Estimated by a model fitted to DFT

estimated r²SCAN+rVV10 predicts that a ScSb(100)/RbErS₂(0001) stack (remark: this method failed a lab check: work of separation) has an interfacial work of separation of 0.24 J/m².
estimated r²SCAN+rVV10 gives a Co₂AlSi₂(0001)/NiAs(101̄1) stack an interfacial work of separation of 2.54 J/m².
estimated r²SCAN+rVV10 gives I41/amd YPO4(110) on P4/nmm BaHfN2(001) an interfacial work of separation of 0.52 J/m².
estimated r²SCAN+rVV10 predicts that a Gd₂BiO₂(103)/CoGe(001) stack has an interfacial work of separation of 1.89 J/m².
estimated r²SCAN+rVV10 gives a Ti₃Ge(101)/Ti₅Te₄(100) stack an interfacial work of separation of 1.77 J/m².
estimated r²SCAN+rVV10 predicts that I41md NbP(001) on Pm-3m LaPd3(100) has an interfacial work of separation of 4.05 J/m².
estimated r²SCAN+rVV10 predicts that Pb(111) in contact with KMgF₃(110) (remark: this method failed a lab check: a work of adhesion's change between two substrates) has an interfacial work of separation of 0.32 J/m².
estimated r²SCAN+rVV10 gives a LiBr(100)/CaGe₂O₅(010) stack an interfacial work of separation of 0.53 J/m².
estimated r²SCAN+rVV10 predicts that R-3m RbLuS2(0001) on F-43m AlAs(110) has an interfacial work of separation of 0.22 J/m².
estimated r²SCAN+rVV10 gives a V₈N(100)/Rh₂O₃(001) stack (remark: this method failed a lab check: work of separation) an interfacial work of separation of 5.73 J/m².
estimated r²SCAN+rVV10 predicts that a Pt(110)/Sb₂Se₃(100) stack (remark: this method failed a lab check: work of separation) has an interfacial work of separation of 2.22 J/m².
estimated r²SCAN+rVV10 predicts that a Pt₃Si(101̄)/ScPt₃(100) stack has an interfacial work of separation of 3.58 J/m².
estimated r²SCAN+rVV10 predicts that a Ni₃Sn₄(100)/K₃OI(100) stack (remark: this method failed a lab check: work of separation) has an interfacial work of separation of 1.69 J/m².
estimated r²SCAN+rVV10 predicts that a Ti(0001)/Ba₂PCl(0001) stack (remark: this method failed a lab check: work of separation) has an interfacial work of separation of 1.07 J/m².
estimated r²SCAN+rVV10 gives Pm-3m Ni3Si(111) on Pnma SrCO3(100) (remark: this method failed a lab check: work of separation) an interfacial work of separation of 0.78 J/m².
estimated r²SCAN+rVV10 gives a Zr(101̄1)/ZrH₂(101) stack an interfacial work of separation of 2.88 J/m².